# Estimates from a network trained on simulations (not simulated directly)

Crystal, Symmetry, Theory, Electron band mass [m₀]
Mn₇Ge₃O₂₀, Cm, ML-r²SCAN, 3.2
AlIn6Bi3O10F10, Ama2, ML-r²SCAN, 0.55